Estimates, from a fitted model

Columns: ML-estimated band gap [electron volts]; ML-estimated Debye temperature θ_D [K]; ML-estimated bulk modulus [gigapascals]
Cs₂CuS₄Ta 2.91 157 19
Eu2MgGe2S6O 2.31 270 49
TlRbO0.4Te1.6Se6 1.52 140 18
NaNb₀.₈Ta₀.₂O₃ 3.46 473 120
H0.2Zn0.8Ge0.2Ga1.8N3 2.90 571 180
La₄NiS₁₀Sb₂ 1.27 266 58
Ga₀.₁₅In₄.₂₃₆Cu₁.₀₀₁Se₈.₆₁₃ 1.13 195 37
InRb₃Se₃ 2.63 143 17